Crystal & Functional & Remark & Barrier height Φ$_{Bn}$ [eV] \\
\hline
Pm-3m LaCd(100) on R-3 MgTiO3(0001) & ML-r²SCAN+rVV10 with HSE06 band edges & this method failed a lab check & 0.46 \\
Au(100)/Te$_{2}$O$_{5}$(001) Schottky contact & ML-r²SCAN+rVV10 with HSE06 band edges & this method failed a lab check & 0.42 \\